Estimates, from a fitted model

Columns: ML-estimated electron affinity [electron volts]; ML-estimated formation enthalpy [eV/atom]; ML-estimated highest optical phonon frequency [cm⁻¹]
K<sub>2</sub>PbBr<sub>6</sub>: 4.82 -1.28 197
PbF<sub>5</sub>Cl<sub>2</sub>SnBr<sub>3</sub>: 4.94 -1.42 612
Br<sub>0.7</sub>Cl<sub>0.3</sub>: 4.36 -0.11 394
InH<sub>5</sub>CCl<sub>3</sub>N<sub>2</sub>: 3.34 -0.57 3161
Li<sub>2</sub>Ba<sub>2</sub>Mg<sub>2</sub>Si<sub>2</sub>N<sub>6</sub>: 0.38 -1.13 882
CaAg<sub>2</sub>GeSe<sub>4</sub>: 4.43 -0.72 291
CsB: 1.47 0.10 738
SnH<sub>5</sub>CI<sub>3</sub>O<sub>2</sub>: 3.61 -0.67 2786
Zn<sub>1.8</sub>Sn<sub>0.2</sub>N<sub>2</sub>: 3.86 -0.08 730
BaCaB<sub>2</sub>Si<sub>2</sub>N<sub>6</sub>: 0.24 -1.40 1390
S<sub>13</sub>Se<sub>2</sub>Sr<sub>15</sub>: 1.78 -2.44 226
Sr<sub>2</sub>LiInC<sub>4</sub>N<sub>8</sub>: 1.67 -0.53 2050
K<sub>2</sub>RbSi: 1.37 -0.05 230